Surrogate-model predictions

We ran ML-estimated r²SCAN+rVV10 on cubic YMg(110) on orthorhombic Sb2S3(101) (remark: this method failed a lab check: work of separation) and found that its work of separation is 2.54 J/m². When Pm-3m ScPt3(111) on P-62m TaN(11-20) is calculated with ML-estimated r²SCAN+rVV10, the work of separation is 2.32 J/m². We ran ML-estimated r²SCAN+rVV10 on orthorhombic Cu2SnTe3(010) on tetragonal ZnSnSb2(110) (remark: this method failed a lab check: work of separation) and found that its work of separation is 0.95 J/m². When Fm-3m Ni(100) on Fm-3m BaO(100) is calculated with ML-estimated r²SCAN+rVV10 (remark: this method failed a lab check: work of separation), the work of separation is 0.76 J/m². We ran ML-estimated r²SCAN+rVV10 on orthorhombic YGe(010) on trigonal MgBr2(0001) (remark: this method failed a lab check: work of separation) and found that its work of separation is 0.38 J/m². We ran ML-estimated r²SCAN+rVV10 on the interface between Tl(0001) and Y2Si2O7(111) (thortveitite type) (remark: this method failed a lab check: a work of adhesion's change between two substrates) and found that its work of separation is 0.49 J/m². We ran ML-estimated r²SCAN+rVV10 on cubic Tl2PtCl6(111) on trigonal Mg3Sb2(0001) and found that its work of separation is 0.81 J/m². We ran ML-estimated r²SCAN+rVV10 on Pm-3m Ti3AlN(110) on Pm-3m TbHg(110) and found that its work of separation is 3.05 J/m².